Compound & Theory & Remark & VBO (film relative to the substrate) [eV] \\
\hline
barium sulfide (100) (Fm-3m)/calcium oxide (100) (Fm-3m) heterojunction & ML-r2SCAN+rVV10 with HSE06 band edges & - & 0.52 \\
silicon triboride (010) (Imma)/Ba$_3$P$_4$ (110) (Fdd2) heterojunction & ML-r2SCAN+rVV10 with HSE06 band edges & - & -0.70 \\
MgAl$_2$C$_2$ (0001) (P-3m1)/cadmium selenide (100) (F-43m) heterojunction & ML-r2SCAN+rVV10 with HSE06 band edges & - & 0.94 \\
Ca$_4$As$_2$O (001) (I4/mmm)/scandium nitride (100) (Fm-3m) heterojunction & ML-r2SCAN+rVV10 with HSE06 band edges & - & 0.19 \\
indium nitride (10-10) (P6$_3$mc)/yttrium orthovanadate (110) (I4$_1$/amd) heterojunction & ML-r2SCAN+rVV10 with HSE06 band edges & - & 2.62 \\
RbO (001) (Immm)/Li$_2$PdO$_2$ (011) (Immm) heterojunction & ML-r2SCAN+rVV10 with HSE06 band edges & - & 1.61 \\
Ca$_5$P$_3$O$_{12}$F (11-20) (P6$_3$/m)/holmium nitride (100) (Fm-3m) heterojunction & ML-r2SCAN+rVV10 with HSE06 band edges & 4f levels left out & -3.88 \\
Pnna SnWO4(110) on Pm-3m KZnF3(110) & ML-r2SCAN+rVV10 with HSE06 band edges & - & 2.64 \\
indium arsenide (110) (F-43m)/AgLaOS (001) (P4/nmm) heterojunction, fit 2 & ML-r2SCAN+rVV10 with HSE06 band edges & - & 0.27 \\
rubidium selenide (110) (Fm-3m)/SmSF (001) (P4/nmm) heterojunction & ML-r2SCAN+rVV10 with HSE06 band edges & 4f levels left out & 1.00 \\
I4/mmm BaO2(001) on P-3m1 HfS2(0001) & ML-r2SCAN+rVV10 with HSE06 band edges & - & 0.59 \\
sodium selenide (110) (Fm-3m)/ruthenium disulfide (100) (Pa-3) heterojunction & ML-r2SCAN+rVV10 with HSE06 band edges & - & -0.55 \\